Estimated by a model fitted to DFT

{"formula": "Pnma ZrGe(110) on F-43m AlAs(110)", "xc": "ML-predicted r2SCAN+rVV10", "remark": "this method failed a lab check: work of separation", "interfacial work of separation [J m-2]": 1.44}
{"formula": "MgB₂(101̄0) [P6/mmm] on SiO₂(101̄1) [P3₂21]", "xc": "ML-predicted r2SCAN+rVV10", "remark": "this method failed a lab check: work of separation", "interfacial work of separation [J m-2]": 2.53}
{"formula": "Im-3m Mo(110) on Pbcn Mo2C(111)", "xc": "ML-predicted r2SCAN+rVV10", "interfacial work of separation [J m-2]": 4.81}
{"formula": "R-3m CuGaO2(01-12) on I-42d CdSnP2(100)", "xc": "ML-predicted r2SCAN+rVV10", "interfacial work of separation [J m-2]": 0.67}